Estimates, from a fitted model

The ML-estimated elastic constant C44 of CaHNb3O9 takes the value 30.0 GPa. Hi all, just a reminder that the ML-estimated C44 of Te0.85W0.15 is 12.2 GPa.